Estimated by a model fitted to DFT

[ML-predicted r2SCAN+rVV10] Ti2GaC(0001)/cubic C(111) interface (remark: this method failed a lab check: work of separation): ideal work of separation = 6.97 J m-2
[ML-predicted r2SCAN+rVV10] ZnGeN2(010)/CaHCl(001) interface: ideal work of separation = 0.88 J m-2
[ML-predicted r2SCAN+rVV10] Ti2GaC(10-10)/LaCuO3(10-14) interface: ideal work of separation = 3 J m-2
[ML-predicted r2SCAN+rVV10] CoAl(110)/BaWO4(101) interface (remark: this method failed a lab check: work of separation): ideal work of separation = 0.43 J m-2
[ML-predicted r2SCAN+rVV10] CoGa3(111)/NbGe2(0001) interface: ideal work of separation = 2.43 J m-2
[ML-predicted r2SCAN+rVV10] Al(111)/Rb2P3(111) interface (remark: this method failed a lab check: work of separation): ideal work of separation = 0.59 J m-2
[ML-predicted r2SCAN+rVV10] V5Si3(100)/TaN(10-10) [P-6m2] interface: ideal work of separation = 3.75 J m-2
[ML-predicted r2SCAN+rVV10] HfPdSn(110)/CaF2(110) interface: ideal work of separation = 0.99 J m-2
[ML-predicted r2SCAN+rVV10] P63/mmc Hf2S(0001) on Pm-3m HfIr3(100): ideal work of separation = 6.67 J m-2
[ML-predicted r2SCAN+rVV10] FeCo(110)/TaNi2(110) interface: ideal work of separation = 4.67 J m-2
[ML-predicted r2SCAN+rVV10] SrSn(111)/ZnGa2S4(100) interface (remark: this method failed a lab check: work of separation): ideal work of separation = 1.03 J m-2
[ML-predicted r2SCAN+rVV10] Ag3PO4(110)/OsSb2(010) interface: ideal work of separation = 1.26 J m-2
[ML-predicted r2SCAN+rVV10] TaO2(100)/PtSe2(0001) interface: ideal work of separation = 0.28 J m-2
[ML-predicted r2SCAN+rVV10] K2Se(111)/ThOS(001) interface: ideal work of separation = 0.23 J m-2
[ML-predicted r2SCAN+rVV10] FePt(100)/Ir2Si(010) interface: ideal work of separation = 4.3 J m-2
[ML-predicted r2SCAN+rVV10] Pm-3m ScRh3(111) on Fm-3m Rb2O(111) (remark: this method failed a lab check: work of separation): ideal work of separation = 0.56 J m-2